Machine-learning estimates for possibly hypothetical materials (not simulated directly)

| Formula | Symmetry | Method | Remark | Predicted band gap [eV] |
|---|---|---|---|---|
| Ba2 S1 Te1 | P4/mmm | ML-DFT-HSE06 | - | 2.41 |
| C26H26S2 | P-1 | ML-DFT-HSE06 | - | 2.97 |
| Cl1 O2 Rb1 Sr1 | Cmcm | ML-GW (G0W0 from r2SCAN) | - | 5.66 |
| Ba1 Hf2 N2 O2 | R-3m | ML-DFT-HSE06 | - | 2.73 |
| Hf5 Mo3 O19 | C2 | ML-DFT-HSE06 | - | 3.72 |
| P16 Sb7 Se7 | Pm | ML-DFT-HSE06 | - | 0.00 |
| Al1 Te3 Y1 | P2_1/c | ML-DFT-HSE06 | - | 1.65 |
| (BF3)(SbF3) | P1 | ML-DFT-HSE06 | - | 6.55 |
| Hf1 Nb2 O10 Ti2 | I-42m | ML-DFT-HSE06 | - | 1.06 |
| Ba2 Bi4 Er1 Mg2 | C2/m | ML-DFT-HSE06 | 4f levels left out | 0.00 |
| Al9 In1 O18 Sc2 | P2_1/c | ML-DFT-HSE06 | - | 5.80 |
| B3 O4 Sb2 Ta1 | Cmc2_1 | ML-DFT-HSE06 | - | 0.62 |
| Ca2 In1 Rh1 Sb2 | Ibam | ML-DFT-HSE06 | - | 0.00 |
| Br1 Cu1 P4 S3 | Cmce | ML-DFT-HSE06 | - | 2.67 |
| Ac1 O2 S1 Y1 | P2_1/m | ML-GW (G0W0 from r2SCAN) | - | 4.84 |
| Ga19 N4 Sb15 | R3 | ML-DFT-HSE06 | - | 0.09 |
| Br5 Cl1 Rb2 W1 | C2 | ML-DFT-HSE06 | - | 1.20 |
| Ag1 Cd1 Cl6 Tb1 | P-31c | ML-DFT-HSE06 | 4f levels left out | 4.39 |
| Sr2YTaO6 | P-1 | ML-DFT-HSE06 | - | 5.38 |
| I6 Li1 N3 Sn1 | P2_1/c | ML-DFT-HSE06 | - | 2.30 |
| Sb1 Se1 Y1 | I4/mmm | ML-DFT-HSE06 | - | 0.00 |
| P1 Pd5 Zn1 | P4/mmm | ML-DFT-HSE06 | - | 0.00 |
| NaPbSbBr6 | P-1 | ML-DFT-HSE06 | - | 3.09 |
| Ca1 O8 Se2 Zn1 | C2/m | ML-DFT-HSE06 | - | 4.97 |